Machine-learning estimates, not calculations

Formula  Method  Remark  Work of separation [J/m²]
Ru-terminated RuSi(111) (caesium chloride structure)–Pb(111) interface  ML-r2SCAN+rVV10  this method has passed no lab check, and failed one on pairs that react  2
SrO-terminated SrTiO3(001) (cubic perovskite structure)–Li(110) interface  ML-r2SCAN+rVV10  this method failed a lab check: a work of adhesion's change between two substrates  0.9
Nb3Au(110) [Pm-3n] on top of PtSi(101) [Pnma]  ML-r2SCAN+rVV10  -  4.1
Os(10-10) [P6_3/mmc] on top of YB4(100) [P4/mbm]  ML-r2SCAN+rVV10  -  3.3
NiTe2(0001) [P-3m1] on top of ZrCl2(0001) [R3m]  ML-r2SCAN+rVV10  this method failed a lab check: work of separation  0.3
I-42d SiO2(100) on Pnma ScAlO3(100)  ML-r2SCAN+rVV10  -  3.2
TiAl(001) [P4/mmm] on top of Pt2Si3(10-10) [P6_3/mmc]  ML-r2SCAN+rVV10  -  4
NbB(010) [Cmcm] on top of Nb3Si(100) [P4_2/n]  ML-r2SCAN+rVV10  -  4.2
Au(111) on LaPO4(010) (monazite structure)  ML-r2SCAN+rVV10  this method failed a lab check: a work of adhesion's change between two substrates  0.5
TaB2(0001) [P6/mmm] on top of Cu3Sn(001) [Pmmn]  ML-r2SCAN+rVV10  -  3.7
Fm-3m LaSe(100) on Pnnm OsP2(010)  ML-r2SCAN+rVV10  this method failed a lab check: work of separation  1.9
Im-3m W(110) on I-4 Ti3Ge(101)  ML-r2SCAN+rVV10  -  4.5
Ni3N(0001) [P6_322] on top of Li2S(110) [Fm-3m]  ML-r2SCAN+rVV10  this method failed a lab check: work of separation  1.4
HoRh(110) [Pm-3m] on top of BaZrO3(110) [Pm-3m]  ML-r2SCAN+rVV10  this method failed a lab check: work of separation  1.7
ZnSnF6(01-12) [R-3] on top of SrCaGe(001) [Pnma]  ML-r2SCAN+rVV10  -  1.7
NbP(001) [I4_1md] on top of Ti3Ge(110) [I-4]  ML-r2SCAN+rVV10  -  3.8
Fm-3m Ag(100) on Pm-3m PrCd(110)  ML-r2SCAN+rVV10  -  2
HfSe3(10-1) [P2_1/m] on top of InAs(110) [F-43m]  ML-r2SCAN+rVV10  -  0.5
Fd-3m TiW(111) [bcc (111)] on P63/mmc Tm(10-10)  ML-r2SCAN+rVV10  -  3.6
Ta5B6(010) [Cmmm] on top of LaYO3(110) [Pnma]  ML-r2SCAN+rVV10  this method failed a lab check: work of separation  1.5
P63/mmc Ru(10-10) on F-43m DyNiSb(100)  ML-r2SCAN+rVV10  this method failed a lab check: work of separation  3.4
YH2(111) [Fm-3m] on top of NiSi2(111) [Fm-3m]  ML-r2SCAN+rVV10  -  2.7
Ni2In3(0001) [P-3m1] on top of KDyS2(10-11) [R-3m]  ML-r2SCAN+rVV10  this method failed a lab check: work of separation  0.7
Zr(10-10) [P6_3/mmc] on top of CuTe(001) [Pmmn]  ML-r2SCAN+rVV10  -  2.1
Fe3O4(100) [Fd-3m] on top of LaCuO2(01-12) [R-3m]  ML-r2SCAN+rVV10  this method failed a lab check: work of separation  1.4
Pm-3m CoGa(110) on I4/mmm Y2BiO2(001)  ML-r2SCAN+rVV10  -  2.8
MoC(10-10) [P-6m2] on top of W2C(101) [Pbcn]  ML-r2SCAN+rVV10  -  5.3
P63/mmc Ti(0001) on Fm-3m Al(100)  ML-r2SCAN+rVV10  -  3.8
P21/m ZrS3(001) on Pm-3m RbAu(110)  ML-r2SCAN+rVV10  -  0.4
W2C(101) [Pbcn] on top of Tl2O(0001) [R-3m]  ML-r2SCAN+rVV10  this method failed a lab check: work of separation  1.5
Fm-3m Ag(100) on Fm-3m Au(111)  ML-r2SCAN+rVV10  -  2.3
CoSi(110) (FeSi structure)–Re(0001) interface  ML-r2SCAN+rVV10  this method has passed no lab check, and failed one on pairs that react  4.1